Fr6Po2O [P-3m1]; ML-r2SCAN+rVV10; electron density of states mass 0.191 m_e
K2ThMg3Br10 [P63cm]; ML-r2SCAN+rVV10; electron density of states mass 15.0 m_e
CeDyTaTiO8 [Amm2]; ML-r2SCAN+U; electron density of states mass 30 m_e
NaBCl4 [I-42m]; ML-DFT-r2SCAN; electron density of states mass 0.61 m_e
Ca2RhTaO6 [P21/c]; ML-DFT-r2SCAN; electron density of states mass 1.59 m_e
Ba2Th(OH)8 [P21/c]; ML-DFT-r2SCAN; electron density of states mass 0.61 m_e
KSr4Li3Fe4H24 [Pmma]; ML-DFT-r2SCAN; electron density of states mass 6.1 m_e
GeC [R3m]; ML-HSE06 + SOC; electron density of states mass 0.65 m_e